Crystal, Space group, System, Method, Remark, Result
NbTcBe4, F-43m, -, ML-DFT (r2SCAN), -, ħω_p 1.9 eV
MgCl2, P-3m1, -, ML-r2SCAN+rVV10, without LO-TO splitting, top zone-centre optical mode 351 1/cm
BrCdHS, P-6, -, ML-r2SCAN+rVV10, -, hole effective mass 1.6 m0
AlNbV2 (1 0 0) surface, Fm-3m, -, ML-DFT (r2SCAN), -, work function 3.8 eV
melt-quenched amorphous tantalum boron lanthanum oxide (Ta0.47B0.29La0.24O1.97), -, -, ML-r2SCAN with HSE06's shift, a learned potential made the glass; this method failed a lab check, estimated optical band gap Eg from the Tauc plot 5.0 eV
Ge2O12SiTh3, C2/c, Cu interstitial defect (Cu_i), "an ML model of the study of a defect (r2SCAN, against HSE06's band edges)", further charges may be stable, ΔEf of the defect at midgap under optimal growth conditions for its formation 2.5 eV
Cd3Cu3Te4PSe3, P1, Cu vacancy, ML-r2SCAN with HSE06 band edges, further charges may be stable, (0/1-) CTL above the VBM 0.0 eV
orthorhombic SnO(111) with a tetragonal NbP(101) overlayer, -, -, ML-r2SCAN+rVV10 with HSE06 band edges, this method failed a lab check, n-type SBH 0.6 eV
Se4Ta3, P63/m, -, ML-DFT (r2SCAN), -, ρ(300 K) 264 μΩ-cm
In2O13P4 (2 0 -1) surface, C2/c, from the bulk band edges, ML-DFT (r2SCAN), -, IP 9.1 eV
Li2MgNpSe4 (1 0 1) surface, P2/m, -, ML-DFT (r2SCAN), -, surface energy σ 0.4 J/m2
H4O2SrY2, I4/mmm, -, "ML-r2SCAN, without spin-orbit coupling, over all directions", -, average electron effective mass 0.7 m0
B4TaZr, Immm, -, ML-DFT (r2SCAN), -, ρ(300 K) 8 μΩ-cm
B6Be6BiFeO18 (2-1-16) surface, R-3, from the bulk band edges, ML-hybrid DFT (HSE06), -, IP 8.0 eV
Pt(001) on a B-ended Ta2B(001) substrate, -, -, ML-r2SCAN+rVV10, this method failed a lab check, ideal work of separation 5.4 J/m2
Al, -, Ru in dilute solid solution, ML-DFT (r2SCAN), -, heat of solution with respect to the pure elemental solute -1.8 eV